According to ML-r2SCAN+rVV10, P-4m2 AlInP2(100) [zincblende (110)] on Pm-3m NbRh3(111) has a minimum interfacial distance of 2.3 Å.
At the ML-r2SCAN meta-GGA level, CdBeO2 (space group I-42d) shows a highest figure of merit for piezoelectric energy harvesting of 14.3 GPa.